formula & space group & functional & static permittivity \\
\hline
SrZnOSe & Cmcm & ML-r2SCAN and HSE06 & 14.7 \\
Ag1 F6 Ga1 K1 & C2 & ML-r²SCAN & 6.05 \\
Sr7TiSi3N10 & R-3 & ML-r²SCAN & 21.2 \\
Zn9Cu3Hg4O16 & C2/c & ML-r²SCAN & 11.9 \\
BaVSi2O7 & Cmcm & ML-r2SCAN+U and HSE06 & 7.5 \\
Ba2Sr2As2O & I4/mmm & ML-r2SCAN and r2SCAN+rVV10 & 26.1 \\
Ho2 O6 W1 & C2/c & ML-r²SCAN & 16.5 \\
F2 Mn1 & P6$_{3}$mc & ML-r2SCAN+U and HSE06 & 8.1 \\